Crystal; Symmetry; Functional; Result
cubic Cd7Sb; No. 225; ML-r2SCAN; resistivity times mean free path 13.2 ×10⁻¹⁶ Ω m²
Ca2Au2Sc; P4/mbm; ML-r2SCAN; absorption of a small sphere in water (700 to 1350 nm) 5.48 μm²/μm³
monoclinic ReLaO4F2; No. 14; ML-r²SCAN+rVV10 and r²SCAN; hole Frohlich coupling 11.3
monoclinic Ga3In2Zn2; No. 12; ML-r2SCAN; volume 19.9 Å³/atom
orthorhombic ZnNi3; No. 59; ML-r2SCAN; states at the Fermi level 0.87 per eV per atom
orthorhombic MgAcH5; No. 63; ML-r²SCAN shifted to the HSE06 gap; direct absorption at 589 nm 0.0 per μm
orthorhombic AuLa4LiO8; No. 65; ML-r²SCAN shifted to the HSE06 gap; refractive index at long wavelengths 2.08
P6_3/mmc Tc(10-11) grown on P4/nmm SrHCl(001); -; ML-r²SCAN+rVV10; interface dipole 1.20 eV
BiMg2Pd2Ga2; R-3m; ML-r2SCAN; interband ε2 (3 eV) 11.1
Li2ThS3; C2/m; ML-r²SCAN shifted to the HSE06 gap; birefringence at 589 nm 0.071
monoclinic PtIr3Zr2; No. 6; ML-r2SCAN; permittivity at 633 nm (ε1) 7.6
cubic GaVAl2; No. 225; ML-r2SCAN; vibrational free energy (298 K) 7 meV/atom